Estimated by a model fitted to DFT

Q: What does surrogate r2SCAN+rVV10 give for NaYS2(10-14) with a Ti(10-11) overlayer (remark: this method failed a lab check: work of separation)?
A: The ideal work of separation is 1.47 J/m^2.

Task: estimate the surrogate r2SCAN+rVV10 result for PbO(100) with a trigonal SiO2(10-10) overlayer.
Answer: ideal work of separation 1.38 J/m^2

Task: estimate the surrogate r2SCAN+rVV10 result for Mg3Sb2(10-11) with a ZnCN2(100) overlayer.
Answer: ideal work of separation 0.55 J/m^2

Task: estimate the surrogate r2SCAN+rVV10 result for SnTe(100) with a TaN(11-20) [P-62m] overlayer (remark: this method failed a lab check: work of separation).
Answer: ideal work of separation 0.78 J/m^2

Q: What does surrogate r2SCAN+rVV10 give for rhombohedral BaTiO3(11-20) with a HoRh(100) overlayer (remark: this method failed a lab check: work of separation)?
A: The ideal work of separation is 2.13 J/m^2.

Task: estimate the surrogate r2SCAN+rVV10 result for Nb3Au(100) with a NbAu2(10-11) overlayer.
Answer: ideal work of separation 3.66 J/m^2

Task: estimate the surrogate r2SCAN+rVV10 result for Zr(0001) with an Yb(111) overlayer.
Answer: ideal work of separation 2.27 J/m^2

Q: What does surrogate r2SCAN+rVV10 give for V3S(110) with a Nb(110) overlayer?
A: The ideal work of separation is 3.89 J/m^2.

Q: What does surrogate r2SCAN+rVV10 give for ZrRu(110) with a PtSe2(0001) overlayer?
A: The ideal work of separation is 2.25 J/m^2.

Task: estimate the surrogate r2SCAN+rVV10 result for Im-3m W(110) on P42/mmc PtS(100) (remark: this method failed a lab check: work of separation).
Answer: ideal work of separation 2.93 J/m^2

Q: What does surrogate r2SCAN+rVV10 give for TaON(11-1) with a hexagonal Co(0001) overlayer (remark: this method failed a lab check: work of separation)?
A: The ideal work of separation is 2.06 J/m^2.

Q: What does surrogate r2SCAN+rVV10 give for TiTc(110) with an Ag3Sn(021) overlayer?
A: The ideal work of separation is 2.95 J/m^2.